Ge2SnS3 [Imm2] was studied in ML-r²SCAN+rVV10, where its hole density of states mass equals 0.67 m_e.
monoclinic ordered GdTa0.125Nb0.875O4 [C2] was studied in ML-DFT (r2SCAN), where its hole density of states mass equals 5.5 m_e.
Within ML-DFT (r2SCAN), tetragonal MoNbLiO6 [P-421m] is found to have a hole density of states mass of 4.7 m_e.
tetragonal Pb2MgSrSe2O8 [P4mm] was studied in ML-r²SCAN+U, where its hole density of states mass equals 4.0 m_e.
Within ML-r²SCAN+rVV10, monoclinic InAsS3 [C2/m] is found to have a hole density of states mass of 2.83 m_e.
Within ML-DFT (r2SCAN), orthorhombic HfMgP14 [Pnma] is found to have a hole density of states mass of 2.62 m_e.
triclinic As6H12O2 [P-1] was studied in ML-r²SCAN+rVV10, where its hole density of states mass equals 2.43 m_e.
triclinic Ta4Li4RaBaO14 [P-1] was studied in ML-DFT (r2SCAN), where its hole density of states mass equals 5.7 m_e.